Estimated by a model fitted to DFT

Calculations on In2Ge2O7(010) deposited on RbBr(100) with ML-estimated r2SCAN+rVV10 yield a work of separation (WoS) of 0.68 J m-2.
With ML-estimated r2SCAN+rVV10, we obtain for the zinc blende-type BN(110)–Al3Sc(111) interface (remark: this method failed its lab check) an interfacial cleavage energy of 1.51 J m-2.
With ML-estimated r2SCAN+rVV10, we obtain for ThP(100) deposited on orthorhombic BaTiO3(010) (remark: this method failed a lab check: work of separation) a work of separation (WoS) of 1.56 J m-2.
Calculations on cubic HfO2(111) deposited on Ba2PCl(0001) with ML-estimated r2SCAN+rVV10 yield a work of separation (WoS) of 0.38 J m-2.
With ML-estimated r2SCAN+rVV10, we obtain for ZrH2(101) deposited on YSi(010) a work of separation (WoS) of 1.55 J m-2.
With ML-estimated r2SCAN+rVV10, we obtain for Ta3B2(111) deposited on LiPd(10-10) a work of separation (WoS) of 3.61 J m-2.
With ML-estimated r2SCAN+rVV10, we obtain for NaBr(110) deposited on AlSb(110) a work of separation (WoS) of 0.65 J m-2.
With ML-estimated r2SCAN+rVV10, we obtain for I4/mmm TaNi2(110) on Cmcm BaPd(111) a work of separation (WoS) of 2.32 J m-2.
Calculations on CdZnTe2(100) [zincblende (110)] deposited on LaCrO3(100) with ML-estimated r2SCAN+rVV10 yield a work of separation (WoS) of 0.82 J m-2.
With ML-estimated r2SCAN+rVV10, we obtain for the Sc-terminated ScB2(11−21)–Ca(111) interface (remark: this method has passed no lab check, and failed one on pairs that react) an interfacial cleavage energy of 1.36 J m-2.
Calculations on NbB(010) deposited on WC(10-10) with ML-estimated r2SCAN+rVV10 yield a work of separation (WoS) of 5.42 J m-2.
Calculations on Sc3InN(100) deposited on SrTl(100) with ML-estimated r2SCAN+rVV10 yield a work of separation (WoS) of 1.88 J m-2.
With ML-estimated r2SCAN+rVV10, we obtain for B13C2(0001) deposited on In2Ge2O7(110) (remark: this method failed a lab check: work of separation) a work of separation (WoS) of 3.13 J m-2.
Calculations on Pm-3m TbHg(100) on Ibam V6Si5(010) with ML-estimated r2SCAN+rVV10 yield a work of separation (WoS) of 3.37 J m-2.
Calculations on P42/mnm MoO2(001) on Cmc21 Bi2GeO5(100) with ML-estimated r2SCAN+rVV10 (remark: this method failed a lab check: work of separation) yield a work of separation (WoS) of 1.67 J m-2.
With ML-estimated r2SCAN+rVV10, we obtain for MnAs(10-10) deposited on PtCoO2(0001) a work of separation (WoS) of 3.85 J m-2.
Calculations on Os(0001) on YTaO4(010) (M′-fergusonite structure) with ML-estimated r2SCAN+rVV10 (remark: this method failed a lab check: a work of adhesion's change between two substrates) yield an interfacial cleavage energy of 0.88 J m-2.
With ML-estimated r2SCAN+rVV10, we obtain for Hf(10-10) deposited on ScS(100) a work of separation (WoS) of 1.92 J m-2.
Calculations on KCl(110) deposited on RbNdS2(10-14) with ML-estimated r2SCAN+rVV10 yield a work of separation (WoS) of 0.36 J m-2.
Calculations on V3B4(001) deposited on SrPd2(100) with ML-estimated r2SCAN+rVV10 yield a work of separation (WoS) of 3.06 J m-2.
With ML-estimated r2SCAN+rVV10, we obtain for the Ni2Si(101)–Tl(0001) interface (remark: this method has passed no lab check, and failed one on pairs that react) an interfacial cleavage energy of 1.7 J m-2.
Calculations on Pnnm Pd2B(101) on Fm-3m Rb2Se(111) with ML-estimated r2SCAN+rVV10 (remark: this method failed a lab check: work of separation) yield a work of separation (WoS) of 0.79 J m-2.
Calculations on Sb2S3(100) deposited on SrNb2O6(010) with ML-estimated r2SCAN+rVV10 yield a work of separation (WoS) of 0.6 J m-2.
With ML-estimated r2SCAN+rVV10, we obtain for the InTaO4(010)–Sn(100) interface (remark: this method failed a lab check: a work of adhesion's change between two substrates) an interfacial cleavage energy of 0.82 J m-2.